These calculated values have been blurred a little, so none is exact

GaN (P63mc), Hf migration by the interstitial mechanism, wurtzite, charge +2
functional: approximate r2SCAN
remark: In r2SCAN a form with the displaced host atom further from the guest, or the host further rearranged, lies up to 0.1 eV below the lowest compact form
E<sub>m</sub> in the (0 0 1) plane: 2.65 eV

α-quartz GeO2 (P3121), Al on Ge's site next to N on O's site
functional: approximate HSE06
transition level ε(-/2-) measured from the VBM: 4.52 eV

ZnO, In-F pair (In<sub>Zn</sub>–F<sub>O</sub>)
functional: approximate HSE06
binding energy of the complex (E<sub>F</sub> at midgap, isolated defects minus complex): -0.85 eV

HfO<sub>2</sub> (Pca2<sub>1</sub>, No. 29), H-Mg pair (H<sub>i</sub>–Mg<sub>Hf</sub>)
functional: approximate HSE06
remark: the host may rearrange around Mg_Hf–H_i(+1)
transition level ε(+/-) measured from the VBM: 1.16 eV

quartz (SiO<sub>2</sub>) (P3<sub>2</sub>21, No. 154), C-As pair (C<sub>Si</sub>–As<sub>Si</sub>)
functional: approximate HSE06
remark: the host may rearrange around As_Si–C_Si(-1)
transition level ε(+/-) measured from the VBM: 4.06 eV

GaAs, Si-O pair (Si<sub>As</sub>–O<sub>As</sub>)
functional: approximate HSE06
remark: the host may rearrange around O_As–Si_As(-2)
transition level ε(0/2-) measured from the VBM: 1.49 eV

fluorite-type CaF<sub>2</sub> (Fm-3m, No. 225), Zr interstitial migration, q = +2, unpaired electrons: 2
functional: approximate r2SCAN
remark: r2SCAN's barrier changed by -0.58 eV from the smaller supercell to the larger, so it may not be converged in the cell's size; The lowest form's or the saddle's largest moves, in the smaller cell and then in HSE06, add up to over 0.8 Å, so HSE06's value is less sure
three-dimensional migration energy: 3.11 eV

zinc-blende ZnS (F-43m, No. 216), H-Ag pair (H<sub>i</sub>–Ag<sub>Zn</sub>)
functional: approximate HSE06
transition level ε(+/0) measured down from the CBM: 3.13 eV

Si, Zn-C pair (Zn<sub>Si</sub>–C<sub>Si</sub>)
functional: approximate HSE06
binding energy of the complex (C<sub>Si</sub><sup>0</sup> + Zn<sub>Si</sub><sup>-</sup> -> (C<sub>Si</sub>-Zn<sub>Si</sub>)<sup>-</sup>, isolated defects minus complex): 0.74 eV

h-BN, Si-O pair (Si<sub>B</sub>–O<sub>N</sub>)
functional: approximate HSE06
binding energy of the complex (E<sub>F</sub> at midgap, isolated defects minus complex): -0.17 eV

bixbyite In<sub>2</sub>O<sub>3</sub>, F-F pair (F<sub>i</sub>–F<sub>i</sub>)
functional: approximate HSE06
remark: F_i–F_i(0) can rearrange into a lower defect; F_i–F_i can rearrange into a lower defect; F_i can rearrange into a lower defect
binding energy of the complex (F<sub>i</sub><sup>0</sup> + F<sub>i</sub><sup>0</sup> -> (F<sub>i</sub>-F<sub>i</sub>)<sup>0</sup>, isolated defects minus complex): 0.37 eV

AlN, Ti-Be pair (Ti<sub>Al</sub>–Be<sub>Al</sub>)
functional: approximate HSE06
binding energy of the complex (Be<sub>Al</sub><sup>-</sup> + Ti<sub>Al</sub><sup>0</sup> -> (Be<sub>Al</sub>-Ti<sub>Al</sub>)<sup>-</sup>, isolated defects minus complex): 0.22 eV

zircon-type ZrSiO<sub>4</sub> (I4<sub>1</sub>/amd, No. 141), Cu interstitial migration, q = +1
functional: approximate r2SCAN
migration energy barrier along the [0 0 1] direction: 0.78 eV

ZrHfO<sub>4</sub> (Pc, No. 7), Y-N pair (Y<sub>Zr</sub>–N<sub>O</sub>), ordered alloy phase
functional: approximate HSE06
binding energy of the complex (E<sub>F</sub> at the CBM, isolated defects minus complex): -0.76 eV

β-Si<sub>3</sub>N<sub>4</sub>, Ti substitutional on Si
functional: approximate HSE06
transition level ε(0/-) measured from the VBM: 4.14 eV

alpha-Al<sub>2</sub>O<sub>3</sub>, Cu-Zn pair (Cu<sub>i</sub>–Zn<sub>Al</sub>)
functional: approximate HSE06
remark: Zn_Al–Cu_i can rearrange into a lower defect
binding energy of the complex (neutral pair from neutral constituents, isolated defects minus complex): 7.44 eV

cubic diamond (C), P-N pair (P<sub>C</sub>–N<sub>C</sub>)
functional: approximate HSE06
binding energy of the complex (N<sub>C</sub><sup>0</sup> + P<sub>C</sub><sup>+</sup> -> (N<sub>C</sub>-P<sub>C</sub>)<sup>+</sup>, isolated defects minus complex): 0.79 eV

GaSb, H-vacancy pair (H<sub>i</sub>–V<sub>Sb</sub>)
functional: approximate HSE06
remark: v_Sb–H_i can rearrange into a lower defect
transition level ε(2+/0) measured from the VBM: 0.6 eV

TiN (Fm-3m), He migration by the interstitial mechanism, rock-salt
functional: approximate r2SCAN
three-dimensional migration energy: 1.19 eV

β-SiC, vacancy-Al pair (V<sub>Si</sub>–Al<sub>Si</sub>)
functional: approximate HSE06
remark: Al_Si–v_Si(0) can rearrange into a lower defect; Al_Si–v_Si(-1) can rearrange into a lower defect; Al_Si–v_Si can rearrange into a lower defect
transition level ε(0/-) measured from the VBM: 0.54 eV

InP, vacancy-mediated La diffusion on the In sublattice, q = -3
functional: approximate r2SCAN
remark: The r2SCAN search in 216 sites also met a path whose top is at only about 1.9 eV
three-dimensional migration energy: 1.96 eV

InGaZnO4 (P2/m), Al on Zn's site next to interstitial O, an ordered alloy
functional: approximate HSE06
transition level ε(+/-) measured from the VBM: 1.74 eV

CdTe, In interstitial migration, q = +3
functional: approximate r2SCAN
remark: In r2SCAN a form with the displaced host atom further from the guest, or the host further rearranged, lies up to 0.6 eV below the lowest compact form
three-dimensional migration energy: 0.6 eV

hcp Ti (P6<sub>3</sub>/mmc, No. 194), vacancy-mediated W diffusion on the Ti sublattice
functional: approximate r2SCAN
E<sub>m</sub> in the (0 0 1) plane: 0.68 eV